{"compound": "Na2TiOS2", "space_group": "P21/c", "method": "ML-r²SCAN", "ε(0)": 8}
{"compound": "Sr2HfZrO6", "space_group": "#14", "method": "ML-r²SCAN", "ε(0)": 31}
{"compound": "Rb3SbS3", "space_group": "#198", "method": "ML-r²SCAN and r²SCAN+rVV10", "ε(0)": 7}
{"compound": "La4NdGd7O18", "space_group": "#2", "method": "ML-r²SCAN", "ε(0)": 19}
{"compound": "Cs2Hg3BS5", "space_group": "#72", "method": "ML-r²SCAN and HSE06", "ε(0)": 11}
{"compound": "K3Cu7Bi3F25", "space_group": "Cmc21", "method": "ML-r²SCAN", "ε(0)": 13}
{"compound": "SrMn2(P2O7)2", "space_group": "#82", "method": "ML-r²SCAN+U and HSE06", "ε(0)": 9}
{"compound": "YCuP2Se6", "space_group": "#148", "method": "ML-r²SCAN and r²SCAN+rVV10", "ε(0)": 10}
{"compound": "HgCdTe2", "space_group": "#115", "method": "ML-r²SCAN+rVV10", "ε(0)": 17}
{"compound": "LiSiS2", "space_group": "#13", "method": "ML-r²SCAN and r²SCAN+rVV10", "ε(0)": 12}
{"compound": "BiPuF7", "space_group": "#4", "method": "ML-r²SCAN", "ε(0)": 13}
{"compound": "K2CdGeSe4", "space_group": "#29", "method": "ML-r²SCAN and r²SCAN+rVV10", "ε(0)": 9}
{"compound": "Cr2Se3O12", "space_group": "Pbcn", "method": "ML-r²SCAN+U, with HSE06's ε∞", "ε(0)": 7}
{"compound": "Hg2NpO4", "space_group": "#2", "method": "ML-r²SCAN+rVV10, with HSE06's ε∞", "ε(0)": 13}
{"compound": "Ca9Al3SiSb3O19", "space_group": "#14", "method": "ML-r²SCAN", "ε(0)": 13}
{"compound": "zinc zirconate", "space_group": "#148", "method": "ML-r²SCAN", "ε(0)": 22}